# Values estimated by a neural network

| Compound | Symmetry | Theory | Elastic stiffness C11 [GPa] |
|---|---|---|---|
| Ni12FeSi5 | Immm | ML-DFT-r2SCAN | 321 |